# A fitted model's guesses for real and hypothetical materials

[ML-r2SCAN+rVV10] C₂H₂KN₅O₂ in P2₁/c, No. 14: average electron effective mass = 13 m_0
[ML-r²SCAN] NiSn2O5 in Cmcm: bulk modulus B0 = 164 GPa
[an ML model of the study of a defect (r2SCAN+rVV10, against HSE06's band edges)] BN in R3m, No. 160, Co interstitial (Coᵢ) (remark: further charges may be stable): E_form (mid-gap Fermi level, growth conditions favoring the defect) = 5.6 eV
[ML-r²SCAN] rhodium in tantalum at 650 K: grain-boundary segregation free energy ΔG_seg = -0.6 eV
[ML-r2SCAN+rVV10] 1L phosphorene on a ZrTe₂ electrode: Wad (unrelaxed) = 0.3 J m⁻²
[ML-r2SCAN+rVV10] ZnSe(110)/Zr₃Ge(100) stack (remark: this method failed a lab check): separation work = 2.2 J m⁻²
[ML-r²SCAN] SrZrRhAu₃ in P3̄m1, No. 164: estimated energy band gap = 0.0 eV
[ML-r2SCAN+rVV10 with HSE06 band edges] F-43m ZnS(110) on I-42d CuAlS2(101): valence band step from CuAlS₂ to ZnS = -0.8 eV
[ML-r²SCAN] BaHfWO₆(120) in Pna2₁, No. 33, from the bulk band edges: IP = 6.7 eV
[ML-r2SCAN+rVV10] KCrSe₂ in R3m, No. 160, temperature: 300: average lattice thermal conductivity κL at 300 K without isotope scattering (Boltzmann transport equation, r2SCAN) = 6 W/mK
[ML-r2SCAN+rVV10] CaCrPO7 in P21/c, (102) surface: IP = 7.5 eV
[ML-r²SCAN] Tc₂W₃ in C2/m, No. 12: bulk modulus B0 = 323 GPa
[ML-r2SCAN with HSE06's shift] amorphous Nb₂O₅–TiO₂–Al₂O₃–SiO₂ (57 mol% Nb₂O₅, 24.8 mol% TiO₂, 8.3 mol% Al₂O₃, 9.9 mol% SiO₂) (remark: a learned potential made the glass; this method failed a lab check): estimated optical band gap Eg from the Tauc plot = 4.2 eV
[ML-HSE06] amorphous Ge₁₄As₁₀Te₇₆ (at.%) (remark: a learned potential made the glass): estimated electronic band gap ignoring tail states = 1.3 eV
[ML-r²SCAN] amorphous SiO₂–Nb₂O₅–ZrO₂ (70.4 mol% SiO₂, 23.5 mol% Nb₂O₅, 6.2 mol% ZrO₂) (remark: a learned potential made the glass): static dielectric constant = 8
[ML-r²SCAN] CaZn₂(112) in Imma, No. 74: specific surface energy = 0.9 J m⁻²
[ML-r2SCAN+rVV10] RbZnSb(101̄0) in P6₃/mmc, No. 194, from the bulk band edges: IP = 3.0 eV
[ML-r2SCAN+rVV10] amorphous Sb₃₈Te₃₈Se₂₄ (at.%) (remark: a learned potential made the glass): mass density (ρ) = 5.6 g/cm^3
[ML-r2SCAN+rVV10] Zr(BH₄)₄ in P4̄3m, No. 215: E_form = -0.2 eV per atom
[ML-r2SCAN+rVV10] amorphous Ta₂O₅–ZrO₂–SiO₂–Lu₂O₃ (22.6 mol% Ta₂O₅, 35.6 mol% ZrO₂, 27.4 mol% SiO₂, 14.4 mol% Lu₂O₃) (remark: a learned potential made the glass): Young's modulus E = 99 GPa
[ML-r²SCAN] BaScAlTiO6 in R3: ε∞ (r2SCAN) = 4.4
[ML-r²SCAN] Pr₃Ni₄Sn₄ in Immm, No. 71: bulk resistivity at room temperature = 51 μΩ·cm
[ML-r2SCAN with HSE06 band edges] Sr₆Y₂Al₄O₁₅ in C2, No. 5, N-on-O substitution (N_O) (remark: further charges may be stable): (0/-1) acceptor level above the valence band = 2.3 eV
[ML-r2SCAN+U] Nd₂CoMnO₆ in P2₁/c, No. 14: E_form = -2.8 eV per atom
[ML-r2SCAN with HSE06 band edges] MgCdS₂ in Pmc2₁, No. 26, Cr-on-Mg substitution (Cr_Mg), in the growth that favours it most (remark: further charges may be stable): midgap formation energy = 0.9 eV
[ML-r²SCAN] Ga2(SeO3)3 in P213: E_form = -1.2 eV per atom
[ML-RPBE] Fe₄Ni₄Pd₅Au₅(100) in P1, No. 1: RPBE adsorption energy of H = -0.2 eV
[ML-r²SCAN] largely disordered BeMo/a-ZrO₂ stack, with 4.5 interfacial O atoms per nm² (remark: a learned potential made the glass): W_sep (unrelaxed) = 3.0 J m⁻²
[ML-r2SCAN with HSE06 band edges] Ag₈Ge₈TeS₇ in P1, No. 1, Ag-on-Ge antisite (Ag_Ge), in the growth that favours it most (remark: further charges may be stable): midgap formation energy = 0.5 eV
[ML-rev-vdW-DF2] NpMoTeSe₃ in P3̄m1, No. 164: E_form = -0.7 eV per atom
[ML-r2SCAN with HSE06 band edges] 6H-SiC(0001) with a RuO₂ overlayer (remark: this method failed a lab check): n-type SBH = 1.6 eV
[ML-r²SCAN] Ga₅Sb₃Te₃ in Pmm2, No. 25: E_form = -0.3 eV per atom